Values estimated by a neural network for real and hypothetical materials (not simulated directly).

1. Au3Si4P4H (R3m): ML-r2SCAN and PBEsol+U static relative permittivity 12.8
2. MgAgAl (P-6m2): ML-r2SCAN plasma frequency ωp 6.93 eV